Surrogate-model predictions

Formula	Functional	Remark	Work of separation [J m-2]
Pb(111)/PbS(100)	ML-estimated r²SCAN+rVV10	this method failed a lab check: work of separation	0.6